Surrogate-model predictions

surrogate r2SCAN+rVV10 gives tetragonal Nb5Si3(110) on a bcc Nb(110) substrate a work of separation of 4.1 J/m².
surrogate r2SCAN+rVV10 predicts that I4/mcm Hf2Si(001) on P-4m2 InGaSb2(100) [zincblende (110)] (remark: this method failed a lab check: work of separation) has a work of separation of 2.5 J/m².
surrogate r2SCAN+rVV10 predicts that CsCl-type NdCd(111) on a trigonal Hf2N2S(0001) substrate (remark: this method failed a lab check: work of separation) has a work of separation of 1.7 J/m².
surrogate r2SCAN+rVV10 predicts that rhombohedral B13C2(01-15) on a hexagonal Hf(0001) substrate has a work of separation of 5 J/m².
surrogate r2SCAN+rVV10 predicts that trigonal PtSe2(0001) on a hexagonal AlN(10-10) substrate (remark: this method failed a lab check: work of separation) has a work of separation of 0.6 J/m².
surrogate r2SCAN+rVV10 predicts that tetragonal CuAl2(211) on a tetragonal Ta2B(101) substrate has a work of separation of 4.2 J/m².
surrogate r2SCAN+rVV10 gives hexagonal MnAs(10-10) on an orthorhombic FeP2(101) substrate (remark: this method failed a lab check: work of separation) a work of separation of 1.9 J/m².
surrogate r2SCAN+rVV10 gives Nb(110) deposited on scheelite-type CaMoO4(112) (remark: this method failed a lab check: a work of adhesion's change between two substrates) a work of separation of 2 J/m².
surrogate r2SCAN+rVV10 gives AlB2-type YbSi2(10-11) on a rock-salt NaI(110) substrate (remark: this method failed a lab check: work of separation) a work of separation of 0.4 J/m².
surrogate r2SCAN+rVV10 predicts that R-3m LiRhO2(10-14) on P-31m BaSb2O6(11-20) has a work of separation of 2.1 J/m².
surrogate r2SCAN+rVV10 predicts that cubic LaPt2(100) on a cubic GaP(110) substrate (remark: this method failed a lab check: work of separation) has a work of separation of 1.9 J/m².
surrogate r2SCAN+rVV10 predicts that orthorhombic SrNbO3(101) on a cubic C(100) substrate (remark: this method failed a lab check: work of separation) has a work of separation of 3.8 J/m².
surrogate r2SCAN+rVV10 gives orthorhombic CaAg(001) on a hexagonal Pd2Si(0001) substrate a work of separation of 2.3 J/m².
surrogate r2SCAN+rVV10 gives CsCl-type TmTl(110) on a cubic MgSe(100) substrate (remark: this method failed a lab check: work of separation) a work of separation of 1 J/m².
surrogate r2SCAN+rVV10 predicts that sulvanite-type Cu3VSe4(100) on a cubic MgSe(100) substrate has a work of separation of 0.8 J/m².
surrogate r2SCAN+rVV10 predicts that P-4m2 Si3Ge(110) [diamond structure (100)] on Fd-3m CoAl2O4(100) has a work of separation of 2.4 J/m².
surrogate r2SCAN+rVV10 gives Cmcm NiB(010) on Fd-3m Ge(111) (remark: this method failed a lab check: work of separation) a work of separation of 2 J/m².
surrogate r2SCAN+rVV10 predicts that P-6m2 MoP(10-11) on P4/mbm V3B2(100) has a work of separation of 4.5 J/m².
surrogate r2SCAN+rVV10 predicts that Au(001) deposited on aluminium diboride-type MgB2(10−11) (remark: this method has passed no lab check, and failed one on pairs that react) has a work of separation of 2.5 J/m².
surrogate r2SCAN+rVV10 gives monoclinic Pt6Si5(001) on a monoclinic Co2Al9(011) substrate a work of separation of 3.7 J/m².
surrogate r2SCAN+rVV10 predicts that cubic FeNi3(100) on a cubic Ge(111) substrate (remark: this method failed a lab check: work of separation) has a work of separation of 2.9 J/m².
surrogate r2SCAN+rVV10 gives Pm-3n V3Sn(100) on F-43m BAs(100) (remark: this method failed a lab check: work of separation) a work of separation of 3.1 J/m².
surrogate r2SCAN+rVV10 predicts that orthorhombic Pt2Ge3(100) on an orthorhombic MoO3(100) substrate (remark: this method failed a lab check: work of separation) has a work of separation of 0.8 J/m².
surrogate r2SCAN+rVV10 predicts that Pm-3m ScRh3(111) on R-3m HgIn(01-12) has a work of separation of 2.7 J/m².